ML-r²SCAN gives K5(O2)Br3 (C2/m) (remark: without LO-TO splitting) a highest zone-center phonon frequency of 660 cm-1.
ML-r2SCAN with HSE06's shift gives amorphous Ge0.54Se0.26As0.2 (remark: a learned potential made the glass; this method failed a lab check) an estimated Tauc gap of 0.53 eV.
ML-r2SCAN+rVV10 predicts that amorphous Y0.74Zr0.26O1.63 (remark: a learned potential made the glass) has a formation energy of -3.77 eV/atom.
ML-r2SCAN+rVV10 predicts that the (11-1) surface of monoclinic K3BiSc2Se6 (potassium bismuth scandium selenide) (C2/m) has a surface energy of 0.48 J/m2.